Estimates, from a fitted model

For each compound: ML-estimated volume per atom [Å³]; ML-estimated bulk modulus K [GPa]; ML-estimated thermal conductivity κ [W m⁻¹ K⁻¹]; ML-estimated elastic modulus E [gigapascals]
Li2DyF5 is 11.26 70 2.6 90
VZnC2O3F5 is 12.71 32.3 1.6 50
CrRhCoO4 is 10.48 195 6.4 180
Mn9Hf2Ge8 is 14.34 141 2.7 210
MoRh is 14.39 268 70 360
CaB2Zn4H16O is 9.97 24.5 1.3 32
RbNdW2O8 is 14.20 99 2.4 100
Co2Re2N7 is 10.26 204 23 270
MnSn3C8S7N5 is 21.4 14.3 2.0 20
CsF2.9K0.38Pb0.62 (Pm-3m, cubic) is 22.5 26.7 0.69 32
MgZrSb2P2 is 22.1 66 2.2 100
InPH5CO4F is 10.37 26.1 1.3 31
Ca9Fe4Bi9 (Pbam, orthorhombic) is 27.8 42.7 1.2 60
Sr4LaIr3O12 is 13.74 146 1.9 120
NbSe2C4H2SBr is 18.49 15.1 2.3 24
Pr12C6Cl17 is 24.1 46.1 3.0 55
Rb2Ga2P2Se9 is 29.2 18.8 0.9 27
PdMg2 is 18.45 67 65 75
ordered Cd2Sn0.75Ge0.25 (Fm-3m, cubic) is 24.6 49.9 25 51
SMgSnPt is 19.60 96 24 90
K2DyO3 is 17.87 62 2.7 75
CsMgScF6 is 15.60 49.8 2.1 74
Y3B10Co29Si4 (P4/nmm, tetragonal) is 10.70 206 9 250
MgRuTiO5 is 10.99 159 4.3 190
BPd12O5 is 12.81 172 7.9 90
NaCd2Te2HO7 is 14.50 45.8 1.0 51
AsCu is 16.40 82 22 76
Sr3P3BrO10 is 14.87 73 1.5 90
Zr0.64Hf0.36I4 is 40.8 10.9 0.53 17
YH6O4F is 8.80 46.0 1.7 55
ZrH6NOF4.85Cl0.15 (P21/c, monoclinic) is 9.54 28.6 1.2 34
DyNiB4 (Pbam, orthorhombic) is 9.84 190 25 340